Within ML-r²SCAN, rhombohedral Sn3W(PO4)6 [R3] (300 K) is found to have a lattice thermal conductivity κl in the absence of isotopic disorder of 1.18 W/m-K.
Within ML-r²SCAN+U, cubic perovskite thallium manganese fluoride (300 K) is found to have a lattice thermal conductivity κl in the absence of isotopic disorder of 1.52 W/m-K.
Sr3VS5 [Pnma] (at 300 K) was studied in ML-r²SCAN+rVV10, where its lattice thermal conductivity κl in the absence of isotopic disorder equals 1.12 W/m-K.
RbTbP4O12 [R-3m] (at 300 K) was studied in ML-r²SCAN, where its lattice thermal conductivity κl in the absence of isotopic disorder equals 1.12 W/m-K.
tetragonal ordered NbGeI2.5Br2.5O [I4] (300 K) was studied in ML-r²SCAN, where its lattice thermal conductivity κl in the absence of isotopic disorder equals 0.90 W/m-K.
monoclinic ErNbO4 (erbium niobate) [P2/c] (temperature: 300) was studied in ML-r²SCAN, where its isotropic average of the lattice thermal conductivity tensor at 300 K without isotopic disorder (phonon Boltzmann equation, r2SCAN meta-GGA) equals 6.0 W/m-K.
rhombohedral ordered Sn0.25Si0.75Te [R3m] was studied in ML-r²SCAN+rVV10, where its isotropic average of the lattice thermal conductivity tensor at 300 K without isotopic disorder (phonon Boltzmann equation, r2SCAN meta-GGA) equals 2.19 W/m-K.
Within ML-r²SCAN+U, monoclinic FeNb2O6 (iron(II) niobate) [C2/c] (300 K) is found to have a lattice thermal conductivity κl in the absence of isotopic disorder of 3.8 W/m-K.